Machine-learning estimates, not calculations

cubic RuSi(110)/orthorhombic Ag$_{2}$SeO$_{4}$(111) by estimated r²SCAN+rVV10 → work of separation W$_{sep}$ 1.6 J m⁻²
P-3m1 Pr2O3(0001) on Pmn21 Ag3AsS4(010) by estimated r²SCAN+rVV10 → work of separation W$_{sep}$ 1.04 J m⁻²
cubic AlP(110)/tetragonal CuAlSe$_{2}$(110) by estimated r²SCAN+rVV10 → work of separation W$_{sep}$ 1.73 J m⁻²
cubic ZrB$_{12}$(110)/cubic Ta$_{3}$Al$_{2}$C(110) by estimated r²SCAN+rVV10 → work of separation W$_{sep}$ 4.41 J m⁻²
SiO$_{2}$(101) [P4$_{1}$2$_{1}$2]/cubic ZnTe(111)A by estimated r²SCAN+rVV10 → work of separation W$_{sep}$ 1.3 J m⁻²
hexagonal Re(10$\bar{1}$0)/monoclinic Sr$_{2}$Ru$_{3}$O$_{10}$(100) by estimated r²SCAN+rVV10 → work of separation W$_{sep}$ 2.52 J m⁻²
P-4m2 AlInAs2(001) [zincblende (100)] on F-43m ScNiSb(110) by estimated r²SCAN+rVV10 → work of separation W$_{sep}$ 1.12 J m⁻²
P6/mmm TaB2(10-11) on Cmcm ZrTe5(010) by estimated r²SCAN+rVV10 → work of separation W$_{sep}$ 0.55 J m⁻²
hexagonal WC(11$\bar{2}$0)/monoclinic AlNbO$_{4}$(20$\bar{1}$) by estimated r²SCAN+rVV10 (remark: this method failed a lab check: work of separation) → work of separation W$_{sep}$ 1.22 J m⁻²
cubic SrPd$_{2}$(111)/cubic LaMg$_{3}$(111) by estimated r²SCAN+rVV10 → work of separation W$_{sep}$ 2.48 J m⁻²
Pm-3m BaSnO3(110) on P-3m1 SrMg2Sb2(0001) by estimated r²SCAN+rVV10 → work of separation W$_{sep}$ 1.17 J m⁻²
cubic CeO$_{2}$(110)/cubic CuBr(110) by estimated r²SCAN+rVV10 → work of separation W$_{sep}$ 1.04 J m⁻²
SnSe(100) [Pnma]/hexagonal CaIn$_{2}$P$_{2}$(10$\bar{1}$2) by estimated r²SCAN+rVV10 → work of separation W$_{sep}$ 0.86 J m⁻²
Fm-3m CoSi2(111) on C2/m Sc2Si2O7(010) by estimated r²SCAN+rVV10 (remark: this method failed a lab check: work of separation) → work of separation W$_{sep}$ 1 J m⁻²
tetragonal LaOF(001)/cubic ScAuSn(100) by estimated r²SCAN+rVV10 → work of separation W$_{sep}$ 1.29 J m⁻²
P63/mmc PtSb(10-10) on C2/m HgCdO2(11-1) by estimated r²SCAN+rVV10 (remark: this method failed a lab check: work of separation) → work of separation W$_{sep}$ 0.7 J m⁻²
R-3m Bi(0001) on R-3 NiTiO3(0001) by estimated r²SCAN+rVV10 (remark: this method failed a lab check: work of separation) → work of separation W$_{sep}$ 0.75 J m⁻²
Al$_{3}$Sc(111) on a CaO(110) substrate by estimated r²SCAN+rVV10 (remark: this method failed a lab check: a work of adhesion's change between two substrates) → work of separation W$_{sep}$ 1.88 J m⁻²
Pm-3m ScRh3(110) on P21/m Nb2Se3(10-1) by estimated r²SCAN+rVV10 → work of separation W$_{sep}$ 1.97 J m⁻²
I41/amd YSi2(001) on P63/mmc MnTe(10-12) by estimated r²SCAN+rVV10 (remark: this method failed a lab check: work of separation) → work of separation W$_{sep}$ 0.98 J m⁻²
rhombohedral PtCoO$_{2}$(0001)/tetragonal InGaAs$_{2}$(001) [zincblende (100)] by estimated r²SCAN+rVV10 (remark: this method failed a lab check: work of separation) → work of separation W$_{sep}$ 3.49 J m⁻²
cubic Nb(100)/monoclinic BiO$_{2}$(11$\bar{1}$) by estimated r²SCAN+rVV10 (remark: this method failed a lab check: work of separation) → work of separation W$_{sep}$ 5.33 J m⁻²
orthorhombic HfSi$_{2}$(010)/orthorhombic PdSe$_{2}$(001) by estimated r²SCAN+rVV10 (remark: this method failed a lab check: work of separation) → work of separation W$_{sep}$ 1.94 J m⁻²
cubic Cu(111)/cubic VFeSb(100) by estimated r²SCAN+rVV10 (remark: this method failed a lab check: work of separation) → work of separation W$_{sep}$ 2.56 J m⁻²
cubic HfB$_{12}$(111)/hexagonal Ru(10$\bar{1}$1) by estimated r²SCAN+rVV10 → work of separation W$_{sep}$ 5.79 J m⁻²
hexagonal Si$_{3}$N$_{4}$(10$\bar{1}$0)/orthorhombic BiNbO$_{4}$(010) by estimated r²SCAN+rVV10 → work of separation W$_{sep}$ 2.18 J m⁻²
orthorhombic Zn$_{2}$PN$_{3}$(100)/orthorhombic GdAlO$_{3}$(100) by estimated r²SCAN+rVV10 → work of separation W$_{sep}$ 1.19 J m⁻²
P4/nmm NdOCl(001) on Cmc21 SrBi2Ta2O9(100) by estimated r²SCAN+rVV10 → work of separation W$_{sep}$ 0.8 J m⁻²
trigonal Mg$_{3}$Sb$_{2}$(0001)/rhombohedral YOF(01$\bar{1}$2) by estimated r²SCAN+rVV10 → work of separation W$_{sep}$ 1 J m⁻²
tetragonal Si$_{3}$Ge(210) [diamond structure (310)]/monoclinic La$_{2}$Si$_{2}$O$_{7}$(001) by estimated r²SCAN+rVV10 → work of separation W$_{sep}$ 1.71 J m⁻²
cubic Ta$_{3}$Al$_{2}$C(100)/tetragonal TaP(001) by estimated r²SCAN+rVV10 → work of separation W$_{sep}$ 4.63 J m⁻²
P63/mmc PtSb(10-10) on I-42d AgInS2(110) by estimated r²SCAN+rVV10 (remark: this method failed a lab check: work of separation) → work of separation W$_{sep}$ 0.96 J m⁻²